Q: What does ML-r2SCAN meta-GGA give for orthorhombic Ga2Ir2Ti3 (space group Cmmm)?
A: The plasma frequency is 3.19 eV.

Q: What does ML-r2SCAN meta-GGA give for cubic SnAuRhTi (space group F-43m)?
A: The plasma frequency is 3.49 eV.

Q: What does ML-r2SCAN meta-GGA give for orthorhombic Au3Sb2 (space group Ibam)?
A: The plasma frequency is 5.58 eV.

Q: What does ML-r2SCAN meta-GGA give for orthorhombic Co2SrN2 (space group Ibam)?
A: The plasma frequency is 1.24 eV.